Within ML-r2SCAN with hybrid band edges, amorphous Ta0.9In0.1O1.75N0.44 on Si (remark: a learned potential made the glass; this method failed a lab check) is found to have an electron barrier of 0.35 eV.